# ML estimates for possibly hypothetical materials (not simulated directly)

ML-r2SCAN+rVV10 predicts that Ba2Sr6La2MoO7 [P21/c, #14] has a vibrational Helmholtz energy A_vib at 200 K of 10 meV/atom.
ML-r2SCAN predicts that Sr2Ni2HfTi5 [C2/m] has a vibrational Helmholtz energy A_vib at 200 K of 5 meV/atom.
ML-r2SCAN+U gives FeMnVO6 (iron manganese vanadium oxide) [P-31c, #163] a vibrational Helmholtz energy A_vib at 200 K of 68 meV/atom.
ML-r2SCAN+rVV10 gives LiYZnP2 (lithium yttrium zinc phosphide) [P3m1, #156] a vibrational Helmholtz energy A_vib at 200 K of 28 meV/atom.
ML-r2SCAN gives Sr2BiZrO6 (strontium bismuth zirconium oxide) [R3, #146] a vibrational Helmholtz energy A_vib at 200 K of 33 meV/atom.
ML-r2SCAN predicts that LaRuTiO6 [P1] has a vibrational Helmholtz energy A_vib at 200 K of 55 meV/atom.
ML-r2SCAN+rVV10 gives NaYSiS4 [P21] a vibrational Helmholtz energy A_vib at 200 K of 23 meV/atom.
ML-r2SCAN gives LiMgTiNbO6 [R3] a vibrational Helmholtz energy A_vib at 200 K of 65 meV/atom.